Learned estimates of DFT results for materials that may not exist (not calculations).

Immm Sr2PdO3(001) on I-42d CuInS2(101) by ML-r2SCAN+rVV10 with HSE06 band edges -> valence-band edge of the film above that of the substrate 0.0 eV
junction between Si and Si1−xGex (x = 0.78125), coherently strained to (001)-oriented Ge by ML-HSE06 + spin-orbit coupling (remark: this method failed a lab check) -> conduction-band edge of the second layer above that of the first layer 0.7 eV
Lu2BaS4 (lutetium barium sulfide) [C2/m, monoclinic] by ML-r²SCAN -> modulus of rigidity (G) 30 GPa
zinc hexafluorostannate [R-3, rhombohedral], (01-12)-oriented surface by ML-r2SCAN+rVV10 -> ionization energy 10.3 eV
Cs5KF6 [P-1], temperature: 300 by ML-r²SCAN -> isotopically pure average lattice thermal conductivity at 300 K (r2SCAN, BTE) 0.7 W/m-K
amorphous H36C44Nb20 at 2.104 g/cm³ by ML-r²SCAN (remark: a learned potential made the glass) -> static k value 13
Ni2ZnAl [Fm-3m], Al and Zn on each other's sites, charge: 0 by ML-r²SCAN -> formation energy of a close antisite pair 0.1 eV
Fm-3m NdSe(100)/I-42d ZnSnAs2(100) interface, fit 2 by ML-r2SCAN+rVV10 (remark: this method failed a lab check) -> ideal work of separation (W_sep) 1.2 J/m^2